Q: What does ML-r²SCAN give for orthorhombic CuGe2Tb [Cmcm, no. 63]?
A: The E_f is -0.6 eV per atom.

Q: What does ML-r²SCAN give for rhombohedral Be17V2 [R-3m, no. 166]?
A: The E_f is -0.1 eV per atom.

Task: estimate the ML-r2SCAN+rVV10 with HSE06 band edges result for NaF(110) with a TiAl(101) overlayer.
Answer: Schottky barrier Φ_n 1.9 eV

Task: estimate the ML-r²SCAN result for the monoclinic Cu3HfO5 (10-1) surface [P2_1, no. 4].
Answer: ionization potential 5.4 eV

Task: estimate the ML-r2SCAN+rVV10 result for amorphous Ge50Si15P18S17 (remark: a learned potential made the glass).
Answer: mass density (ρ) 3.9 g/cm³

Task: estimate the ML-r²SCAN result for Ba6In23 [Fm-3m] (remark: without LO-TO splitting).
Answer: highest Γ-point phonon frequency 148 cm^-1

Q: What does ML-r²SCAN give for Bi in Cu at 750 K?
A: The Gibbs free energy of grain boundary segregation is -1.0 eV.

Task: estimate the ML-r2SCAN+rVV10 result for Fm-3m LiF(100) on C2/c BiVO4(010) (remark: this method failed a lab check).
Answer: work of separation W_sep 0.5 J/m^2

Task: estimate the ML-r2SCAN+rVV10 result for orthorhombic FO2P [P2_12_12_1, no. 19].
Answer: E_f -2.4 eV per atom

Task: estimate the ML-r²SCAN result for V6CrRu5 [Immm] (remark: without LO-TO splitting).
Answer: highest Γ-point phonon frequency 293 cm^-1

Q: What does ML-r2SCAN+rVV10 give for the orthorhombic Ga3SbSr4 (010) surface [Pmm2, no. 25]?
A: The surface energy per unit area is 0.6 J/m^2.

Task: estimate the ML-r2SCAN+rVV10 with HSE06 band edges result for Pbcn W2C(010) on P-3m1 SrMg2Bi2(10-11) (remark: this method failed a lab check).
Answer: Schottky barrier Φ_n 0.4 eV

Task: estimate the ML-r²SCAN result for the Cu host with P solute at T = 900 K.
Answer: Gibbs free energy of grain boundary segregation -0.8 eV

Task: estimate the ML-r2SCAN+rVV10 result for the cubic SeSn (111) surface [Fm-3m, no. 225].
Answer: surface energy per unit area 0.4 J/m^2

Q: What does ML-r²SCAN give for Co3Mo on a-SiO2 (remark: a learned potential made the glass; this method failed a lab check)?
A: The effective work function is 4.2 eV.

Task: estimate the ML-r2SCAN+rVV10 result for cubic Mg2O7Sb2 [Fd-3m, no. 227].
Answer: bulk elastic modulus 183 GPa

Q: What does an ML model of the study of a defect (r2SCAN+rVV10, against HSE06's band edges) give for F on Te's site in Bi4Te3S3 [R3m] (remark: further charges may be stable)?
A: The defect formation energy E_f (E_F at midgap, most favorable chemical potentials) is 0.5 eV.

Q: What does ML-r2SCAN+rVV10 give for HfV2PS8 [Pmm2]?
A: The predicted bandgap energy is 0.1 eV.

Task: estimate the ML-r2SCAN+rVV10 result for bilayer PdNbS4 (remark: this method failed a lab check).
Answer: ideal work of separation 0.36 J/m^2

Q: What does ML-r2SCAN with HSE06 band edges give for Mn_V in monoclinic O11Se2V2 [C2/c, no. 15] (remark: further charges may be stable)?
A: The acceptor ionization energy (0/-) is 2.8 eV.

Task: estimate the ML-r2SCAN+rVV10 result for monoclinic In3S4Sb [P2_1/m, no. 11].
Answer: predicted bandgap energy 1.2 eV

Q: What does ML-r²SCAN give for the orthorhombic B2NiTa2 (031) surface [Immm, no. 71]?
A: The workfunction is 4.5 eV.

Task: estimate the ML-r²SCAN result for hexagonal HfIr2Sn [P6_3/mmc, no. 194].
Answer: plasma frequency ω_p 4.4 eV

Q: What does ML-r2SCAN+rVV10 give for a film of trigonal HfS2(0001) on hexagonal Ru(0001) (remark: this method failed a lab check)?
A: The work of separation W_sep is 1.6 J/m^2.